1. CaSn2Te3 in Immm: ML-r²SCAN+rVV10 (remark: without LO-TO splitting) highest optical phonon frequency at Γ 170 1/cm
2. SrTeO4 in I41/a, tetragonal: ML-r²SCANh (remark: without LO-TO splitting) highest optical phonon frequency at Γ 812 1/cm
3. Cs2MnO3 in P321, trigonal: ML-DFT-HSE06 (remark: without LO-TO splitting) highest optical phonon frequency at Γ 787 1/cm
4. KMgAs in Pm: ML-DFT-r2SCAN (remark: without LO-TO splitting) highest optical phonon frequency at Γ 288 1/cm
5. LuV3O9 in Pc, monoclinic: ML-DFT-r2SCAN (remark: without LO-TO splitting) highest optical phonon frequency at Γ 1035 1/cm
6. KSc6B4C5N13 in R3: ML-DFT-r2SCAN (remark: without LO-TO splitting) highest optical phonon frequency at Γ 2303 1/cm
7. Be2Si2AsP3 in C2, monoclinic: ML-DFT-r2SCAN (remark: without LO-TO splitting) highest optical phonon frequency at Γ 592 1/cm
8. Y4C2Te in Cmcm, orthorhombic: ML-DFT-r2SCAN (remark: without LO-TO splitting) highest optical phonon frequency at Γ 467 1/cm
9. CaLaAuTe3 in Cmcm: ML-r²SCAN+rVV10 (remark: without LO-TO splitting) highest optical phonon frequency at Γ 162 1/cm
10. AgFeO2 in R-3m, rhombohedral: ML-DFT-r2SCAN (remark: without LO-TO splitting) highest optical phonon frequency at Γ 634 1/cm
11. In3SbS3 in Cm, monoclinic: ML-r²SCAN+rVV10 (remark: without LO-TO splitting) highest optical phonon frequency at Γ 322 1/cm
12. MgMn5O8 in I-4m2, tetragonal: ML-r²SCAN+U (remark: without LO-TO splitting) highest optical phonon frequency at Γ 644 1/cm
13. NaCdZr2F11 in R-3c: ML-DFT-r2SCAN (remark: without LO-TO splitting) highest optical phonon frequency at Γ 605 1/cm
14. GeCrO3F in P21/c, monoclinic: ML-r²SCAN+rVV10 (remark: without LO-TO splitting) highest optical phonon frequency at Γ 850 1/cm
15. NiTiO2F2 in C2/c, monoclinic: ML-r²SCANh (remark: without LO-TO splitting) highest optical phonon frequency at Γ 787 1/cm
16. CdBeTe2 in Pmc21, orthorhombic: ML-r²SCAN+rVV10 (remark: without LO-TO splitting) highest optical phonon frequency at Γ 468 1/cm
17. NdNiO2 in R-3m, rhombohedral: ML-DFT-r2SCAN (remark: without LO-TO splitting) highest optical phonon frequency at Γ 654 1/cm
18. Hg3OTe2 in Cc, monoclinic: ML-r²SCAN+rVV10 (remark: without LO-TO splitting) highest optical phonon frequency at Γ 399 1/cm
19. Ni5Al3 in Cmmm, orthorhombic: ML-DFT-r2SCAN (remark: without LO-TO splitting) highest optical phonon frequency at Γ 388 1/cm
20. LaNbO4 in P21/c, monoclinic: ML-DFT-r2SCAN (remark: without LO-TO splitting) highest optical phonon frequency at Γ 836 1/cm
21. CaSbAsO6 in P312, trigonal: ML-DFT-r2SCAN (remark: without LO-TO splitting) highest optical phonon frequency at Γ 709 1/cm
22. Ba5NiW6O12 in P3m1, trigonal: ML-DFT-r2SCAN (remark: without LO-TO splitting) highest optical phonon frequency at Γ 717 1/cm
23. CaHf(PO4)2 in C2/c, monoclinic: ML-DFT-r2SCAN (remark: without LO-TO splitting) highest optical phonon frequency at Γ 1198 1/cm
24. MnGaF5 in Immm: ML-r²SCAN+U (remark: without LO-TO splitting) highest optical phonon frequency at Γ 624 1/cm